Estimates, from a fitted model

For each compound: ML-estimated band gap [eV]; ML-estimated compression modulus [GPa]; ML-estimated total thermal conductivity [W m⁻¹ K⁻¹]; ML-estimated fusion temperature [K]; ML-estimated Debye temperature θ_D [K]
MgSe4Bi2, 0.59 44.6 0.91 1100 190
Cs1.95K0.05AgBiBr6, 2.1 23.7 0.350 820 140
TlHgIn3Se6 (space group No. 14), 1.7 27.6 0.52 980 160
K2Sr0.85Ba0.15Ta2O7, 3.8 104 1.92 1800 420
SrAs2.4Si1.6, 1.3 55 4.23 1400 300
SnSb2Se3S3, 1.4 26.7 1.00 800 190
Ba3Te4, 1.2 29.6 0.81 1500 160
Li2CoSi3S8, 2.6 34.5 1.84 1100 320